Neural-network predictions for possibly hypothetical materials:

When Zr4Cd2TeWO16 in P312, no. 149 is calculated with ML-r2SCAN, the ε∞ is 4.5.
When Zr3Sc3Al2Si2Ge2 in C2/m is calculated with ML-r2SCAN, the ρ(300 K) is 59 μΩ cm.
When Ba2AmTiO6 in P4/mmm, no. 123 is calculated with ML-HSE06, the predicted VBM–CBM gap is 2.3 eV.
We ran ML-r2SCAN on BaLaCu2Ge4 in P-4, no. 81 and found that its formation enthalpy is -0.5 eV atom⁻¹.
We ran ML-r2SCAN+rVV10 with HSE06 band edges on a phosphorus antisite on the arsenic site in Sc3AsP4Se16 in C2/c, no. 15 (in the growth that favours it most) (remark: further charges may be stable) and found that its formation energy (EF = Eg/2) is 0.2 eV.
When BaSr8Ca3 in P-31m, no. 162 is calculated with ML-r2SCAN, the shear elastic modulus is 6 GPa.
We ran ML-r2SCAN on melt-quenched amorphous SiYScOxNy (Si:Y:Sc = 47:42:11, O:N = 95:5) (remark: a learned potential made the glass) and found that its E_form is -3.3 eV atom⁻¹.
When interstitial Ba in Ba3NBr3 in C2/m is calculated with ML-r2SCAN with HSE06 band edges (remark: further charges may be stable), the trap level Et − Ev (1+/0) is 2.4 eV.